Rough figures, taken from calculations and perturbed at random

| Crystal | Symmetry | System | Method | Remark | Result |
|---|---|---|---|---|---|
| cubic diamond (carbon) | - | P(C)–Hᵢ complex | approximate DFT-HSE06 | P_C–H_i(+2) is lower with its parts further apart | transition level ε(+2/+1) measured from the VBM 0.66 eV |
| ordered Hf₀.₅Zr₀.₅O₂ | #7 | C(O)–Sc(Hf) complex, ordered alloy | approximate DFT-HSE06 | the host may rearrange around C_O–Sc_Hf(+5); C_O–Sc_Hf(+5) may not be converged; the host may rearrange around C_O–Sc_Hf(+3) | transition level ε(+5/+3) measured from the VBM 2.49 eV |
| 4H-carborundum | - | S(C)–v(C) complex | approximate DFT-HSE06 | - | complex binding energy (positive means attraction) for neutral pair from neutral constituents 2.88 eV |
| 2H-aluminium nitride | - | Be(Al)–Sc(Al) complex | approximate DFT-HSE06 | - | complex binding energy (positive means attraction) for (Be(Al)–Sc(Al))⁻¹ from Be(Al)⁻¹ + Sc(Al)⁰ 0.3 eV |
| zinc-blende Si₀.₅Ge₀.₅ | - | v(Ge)–v(Ge) complex, ordered alloy | approximate DFT-HSE06 | v_Ge–v_Ge(-1) can rearrange into a lower defect; v_Ge–v_Ge(-2) can rearrange into a lower defect; a lower state of v_Ge–v_Ge(-2) may be missing | transition level ε(-1/-2) measured from the VBM 0.64 eV |
| cubic cadmium(II) telluride | - | Br(Te)–v(Cd) complex | approximate DFT-HSE06 | - | transition level ε(+1/-1) measured from the VBM 0.54 eV |
| β-Ga2O3 | C2/m | In on Ga's site next to Li on Ga's site | approximate DFT-HSE06 | - | complex binding energy (positive means attraction) for (In(Ga)–Li(Ga))⁻¹ from In(Ga)⁰ + Li(Ga)⁻¹ 0.3 eV |
| diamond cubic Si | Fd-3m | Zn on Si's site next to interstitial Si | approximate DFT-HSE06 | Zn_Si–Si_i(+1) has rearranged away from the named sites | complex binding energy (positive means attraction) for Fermi energy at mid-gap 3.68 eV |